Compound, Space group, Theory, Result
Sr4Ti4N7, "P-42m, No. 111", ML-DFT-r2SCAN, elastic stiffness constant C12 80 GPa
LaMgN, Pc, ML-DFT-r2SCAN, rms electron group velocity at EF 3.7 ×10⁵ m/s